Estimates for ideal, clean interfaces

- V2GaC(0001) with a RuAl(111) overlayer: surrogate r2SCAN+rVV10 interface separation energy 5.29 J/m²
- β-W(110) with a TiSe(10-10) overlayer: surrogate r2SCAN+rVV10 interface separation energy 3.01 J/m²
- CdAs2(110) with a NbP(001) overlayer: surrogate r2SCAN+rVV10 (remark: this method failed a lab check: work of separation) interface separation energy 2.94 J/m²
- CuAlSe2(101) with a TiSe2(0001) overlayer: surrogate r2SCAN+rVV10 (remark: this method failed a lab check: work of separation) interface separation energy 0.27 J/m²
- Mg2Sn(111) with a KNdS2(0001) overlayer: surrogate r2SCAN+rVV10 interface separation energy 0.37 J/m²
- P63/mmc Zr(0001) on Pna21 BeSiN2(100): surrogate r2SCAN+rVV10 (remark: this method failed a lab check: work of separation) interface separation energy 3.45 J/m²
- cubic HfO2(111) with a cubic GeTe(111) overlayer: surrogate r2SCAN+rVV10 interface separation energy 0.46 J/m²
- ZnTe(100) with a BaSnO3(100) overlayer: surrogate r2SCAN+rVV10 interface separation energy 1.29 J/m²
- I4/mcm Zr2Ni(110) on F-43m ScPdSb(100): surrogate r2SCAN+rVV10 (remark: this method failed a lab check: work of separation) interface separation energy 2.41 J/m²
- Fd-3m Y2Ti2O7(110) on F-43m LiZnP(110): surrogate r2SCAN+rVV10 interface separation energy 0.66 J/m²
- Zr3Te(110) with an Y2BiO2(001) overlayer: surrogate r2SCAN+rVV10 interface separation energy 3.25 J/m²
- Cs(110) with a TiSi2(010) [Cmcm] overlayer: surrogate r2SCAN+rVV10 interface separation energy 0.87 J/m²
- BaZrN2(001) with a Li(111) overlayer: surrogate r2SCAN+rVV10 (remark: this method failed a lab check: work of separation) interface separation energy 0.88 J/m²
- R3m NiS(02-21) on R-3m KLuS2(10-14): surrogate r2SCAN+rVV10 (remark: this method failed a lab check: work of separation) interface separation energy 0.66 J/m²
- Li(110)/CoSi(001) (FeSi type) interface: surrogate r2SCAN+rVV10 (remark: this method has passed no lab check, and failed one on pairs that react) work of interfacial separation per unit area 2.26 J/m²
- Pt2Te3(0001) with a Mo2GaC(0001) overlayer: surrogate r2SCAN+rVV10 interface separation energy 2.33 J/m²